Approximate values from a learned model for possibly hypothetical materials

[ML-r²SCAN] MoO₂₄Pb₈Zr₇ (space group Pm-3m): mean lattice thermal conductivity with one isotope of each element at 300 K by the Boltzmann equation in r2SCAN = 1.54 W/(m K)
[ML-r²SCAN] CaCu₆Ga₆ (space group Immm): estimated band gap = 0.00 eV
[ML-r²SCAN] LaNi₅Zn₇ (space group Imm2), (010)-oriented surface: work function = 3.82 eV
[ML-r2SCAN with HSE06 band edges] TiPdGe on GaSb(001) (remark: this method failed a lab check): electron barrier = 0.40 eV
[ML-r2SCAN+rVV10 with HSE06 band edges] β-gallia-type Ga₂O₃(010) covered by W(110): electron barrier = 0.57 eV
[ML-r2SCAN+rVV10] Cs2SnSe3 (space group C2/m) (remark: without LO-TO splitting): top optical phonon = 266 cm-1
[ML-r2SCAN+U] CaCoLa₂O₆ (space group P-1): mean electron mass = 8.1 m_e
[ML-r2SCAN+U] Cu2HfO4 (space group I41/a): bulk modulus = 209 GPa
[ML-r²SCAN] AgLa₁₂Ni₆ (space group Im-3): plasma frequency = 2.00 eV
[ML-r²SCAN] Ga₂Mo₆O₉Pb₃Ta (space group I4/mmm), (112)-oriented surface: work function = 3.87 eV
[ML-r2SCAN with hybrid band edges] amorphous Sc0.8Ca0.2O1.4 on GaN (remark: a learned potential made the glass; this method failed a lab check): electron barrier = 1.75 eV
[ML-r²SCAN] Sr6Al5InAg3 (space group Cm): energy of formation = -0.31 eV/atom
[ML-r²SCAN] Ba₃InNa (space group Cmcm): energy of formation = -0.24 eV/atom
[ML-r2SCAN+rVV10 with HSE06 band edges] Bi₄Se₃(0001)/rhombohedral Al₂O₃(0001) Schottky contact (remark: this method failed a lab check): electron barrier = 5.18 eV
[ML-r2SCAN with HSE06's shift] glassy Al₀.₇₈Si₀.₂₂O₁.₂₅₂N₀.₂₃₉ (remark: a learned potential made the glass; this method failed a lab check): estimated Tauc gap = 5.33 eV
[ML-r²SCAN] Na8SnSi6O18 (space group R-3m) (remark: without LO-TO splitting): top optical phonon = 1101 cm-1
[ML-r²SCAN] Y2In6BiSe12 (space group R-3m): energy of formation = -0.92 eV/atom
[ML-r2SCAN+rVV10 with HSE06 band edges] monolayer PtS2 on Mg(0001) (remark: this method failed a lab check): electron barrier = 1.24 eV
[ML-r2SCAN+rVV10] C₆H₆CdIBrO₃ (space group P-1): bulk modulus = 14.0 GPa
[ML-r²SCAN] Sr2LaSc4O6 (space group P-3m1): shear modulus = 58 GPa
[an ML model of a dielectric-dependent hybrid+SOC] β-Al₁.₂₅In₀.₂₅Ga₀.₅O₃/β-(InₓGa₁₋ₓ)₂O₃ (x = 0.125) interface on a (010) β-Al₀.₇₅In₀.₅Ga₀.₇₅O₃ substrate (remark: this method failed a lab check): electron barrier from the first layer into the second = -0.91 eV
[ML-r²SCAN] Ni₁₀Pd₃Pt₂Si₂₀ (space group C2/m): energy of formation = -0.42 eV/atom
[ML-r²SCAN] Ca₂NiSi₂ (space group C2/m): energy of formation = -0.54 eV/atom
[ML-r²SCAN] CaF₆Pt (space group P-31c) (remark: without LO-TO splitting): top optical phonon = 639 cm-1
[ML-r2SCAN+rVV10] Pmc21 AlGaN2(010) [wurtzite (10-10)] on P63/m PrBr3(11-20) (remark: this method failed a lab check): work of separation = 0.31 J/m²
[ML-r²SCAN] Y3Ga3Sn3GeMo3O26 (space group P212121) (remark: without LO-TO splitting): top optical phonon = 885 cm-1
[ML-r2SCAN+D4] Bi₂Cl₂HgO₄Zn (space group Pm): estimated band gap = 2.38 eV
[ML-r²SCAN] Mo₃Ge/c-BN(001) interface: interface energy = 4.24 J/m²
[ML-r²SCAN] CuGeSn (space group Pm): bulk modulus = 73 GPa
[ML-r²SCAN] AlSi₆ (space group R-3m), paired Si-on-Al and Al-on-Si antisites, charge: 0: energy to exchange two nearby atoms = 0.74 eV
[ML-r²SCAN] Mg₂ScY (space group Cm): energy of formation = -0.04 eV/atom
[ML-r²SCAN] CaMoNaO₆Y (space group P2₁), (100)-oriented surface: surface energy = 0.99 J/m2